Approximate values from a learned model for known or invented materials (not calculations)

Crystal  Space group  Method  Ionisation energy [eV]
BaSr2I6 (2-1-11)  P-31m  ML-r2SCAN meta-GGA  6.58